Surrogate-model predictions

SiC [P63mc], Sn migration by the interstitial mechanism, 4H, charge +4 by ML-predicted r2SCAN → diffusion barrier 3.5 eV
Ge [Fd-3m], interstitial Mn atoms, q = 0, diamond-cubic by surrogate r2SCAN → migration energy 0.32 eV
rutile SnO2, mobile interstitial I with charge +3 by estimated r2SCAN → migration barrier 1.29 eV
GaN, interstitial B in charge state -1, wurtzite by surrogate HSE06 → long-range migration barrier 1.88 eV
α-Al2O3, -2 state of the Re_Al–V_Al complex by estimated r2SCAN → rate-limiting migration barrier 2.96 eV
Y3Al5O12 [Ia-3d], S atom at an interstitial site, q = +2, garnet by ML-estimated r2SCAN → migration barrier 1.21 eV
zinc-blende ZnTe, interstitially diffusing P in the +3 charge state by ML-predicted r2SCAN → energy barrier for diffusion (excluding formation) 0.92 eV
CaF2 [Fm-3m], Zr_i in charge state 0, fluorite-type by estimated r2SCAN → migration barrier 1.11 eV
hexagonal La2O3, Cd(La) diffusing via V(La) [-4] by surrogate HSE06 → migration energy 1.44 eV
MgO, Pt atom at an interstitial site in charge state +1, rock-salt by estimated r2SCAN → hopping barrier for long-range diffusion 0.8 eV
TaC [Fm-3m], vanadium migration by the vacancy mechanism, rock-salt, on Ta's site, paired with a vacancy of Ta by ML-estimated r²SCAN → migration barrier 4.88 eV
rhombohedral LaAlO3, S_int(-2) by surrogate r2SCAN → diffusion barrier 1.25 eV